Approximate values from a learned model for materials that may not exist (not calculations).

With ML-DFT-r2SCAN, we obtain for the (210) BaPd surface in Pm-3m, no. 221 an E_surf of 0.59 J/m².

With ML-DFT-r2SCAN, we obtain for the (100) CuTa8O14 surface in Pbam, no. 55 an E_surf of 1.24 J/m².

With ML-DFT-r2SCAN, we obtain for the (21-31) TiMo2C2 surface in R-3m, no. 166 an E_surf of 2.25 J/m².

Calculations on the (01-11) KLuCaTeSe2 surface in P3m1, no. 156 with ML-r2SCAN+rVV10 yield an E_surf of 0.53 J/m².

With ML-DFT-r2SCAN, we obtain for the (11-3) Sr2BaWO6 surface in P21/c, no. 14 an E_surf of 0.78 J/m².

With ML-DFT-r2SCAN, we obtain for the (20-1) surface of Ta3AgGe5 in C2 an E_surf of 1.43 J/m².

Calculations on the (010) VMoO5F surface in Pc, no. 7 with ML-r2SCAN+U yield an E_surf of 0.28 J/m².

With ML-DFT-r2SCAN, we obtain for the (001) Hf7Pd2Ga2 surface in C2/m, no. 12 an E_surf of 1.87 J/m².

Calculations on the (001) Ba8Sr8HfTi15O48 surface in I4mm, no. 107 with ML-DFT-r2SCAN yield an E_surf of 1.13 J/m².

Calculations on the (10-10) Ge2Te3 surface in P-31c, no. 163 with ML-DFT-r2SCAN yield an E_surf of 0.17 J/m².

With ML-DFT-r2SCAN, we obtain for the (010) Tl4ZnCdB4O10 surface in P-1, no. 2 an E_surf of 0.19 J/m².

Calculations on the (041) Zn3Pd8 surface in Cmmm, no. 65 with ML-DFT-r2SCAN yield an E_surf of 1.53 J/m².

Calculations on the (110) SiO2 surface in Pbcn, no. 60 with ML-DFT-r2SCAN yield an E_surf of 1.32 J/m².

Calculations on the (100) LaZnSi3 surface in I4mm, no. 107 with ML-DFT-r2SCAN yield an E_surf of 0.70 J/m².

Calculations on the (320) CuYO2 surface in Pna21, no. 33 with ML-r2SCAN+rVV10 yield an E_surf of 1.09 J/m².

Calculations on the (110) Ca3Ag2Ge3 surface in Cmcm, no. 63 with ML-DFT-r2SCAN yield an E_surf of 0.85 J/m².

With ML-DFT-r2SCAN, we obtain for the (310) Ba2Cu(AsO4)2 surface in C2/m, no. 12 an E_surf of 0.50 J/m².

Calculations on the (111) ZnTa2P4 surface in Fd-3m, no. 227 with ML-DFT-r2SCAN yield an E_surf of 1.03 J/m².

Calculations on the (110) K2ZrSe3 surface in P21/c, no. 14 with ML-r2SCAN+rVV10 yield an E_surf of 0.36 J/m².

With ML-r2SCAN+rVV10, we obtain for the (331) Zr5PaGe3Ru6 surface in Fm-3m, no. 225 an E_surf of 2.17 J/m².

With ML-DFT-r2SCAN, we obtain for the (011) Y2Pd5Ga5 surface in Cmmm, no. 65 an E_surf of 1.29 J/m².

Calculations on the (110) PdSnBi surface in F-43m, no. 216 with ML-r2SCAN+rVV10 yield an E_surf of 0.68 J/m².

With ML-DFT-r2SCAN, we obtain for the (0001) La3Co7Cu2 surface in R-3m, no. 166 an E_surf of 1.10 J/m².

With ML-DFT-r2SCAN, we obtain for the (01-11) Hf2MnZn2W2 surface in P-3m1, no. 164 an E_surf of 2.30 J/m².

With ML-DFT-r2SCAN, we obtain for the (100) surface of Sc2GaFeOs4 in C2 an E_surf of 2.26 J/m².

Calculations on the (001) Mn5V3O12 surface in Pnma, no. 62 with ML-DFT-r2SCAN yield an E_surf of 0.88 J/m².

Calculations on the (151) surface of Ba2Nd2Fe4O11 in Cmmm with ML-r2SCAN+U yield an E_surf of 1.13 J/m².

With ML-DFT-r2SCAN, we obtain for the (113) surface of Nb2ZnAl5 in P4/mmm an E_surf of 1.92 J/m².

Calculations on the (100) surface of ScInHfS5 in C2/c with ML-r2SCAN+rVV10 yield an E_surf of 0.50 J/m².

With ML-DFT-r2SCAN, we obtain for the (100) Si3N4 surface in Fd-3m, no. 227 an E_surf of 2.93 J/m².

Calculations on the (110) surface of NaHf3Ru9C9 in Pm-3m with ML-r2SCAN+rVV10 yield an E_surf of 2.38 J/m².

Calculations on the (100) Rh18Zn11B8 surface in P4/mbm, no. 127 with ML-DFT-r2SCAN yield an E_surf of 1.97 J/m².